ML-r2SCAN meta-GGA predicts that Ag2CdSiO4 in P-1 has a birefringence of 0.05.

ML-r²SCAN+rVV10 predicts that Ca3Au2Sn2P4 in P-3m1 has an interband contribution to ε_2 at 3 eV of 17.

ML-r2SCAN meta-GGA predicts that Sr3ScTi3Sn3C7 in Cmmm has a characteristic Debye temperature Θ of 414 K.

ML-r2SCAN meta-GGA gives BaIr2Al5 in Immm an interband contribution to ε_2 at 1.25 eV of 24.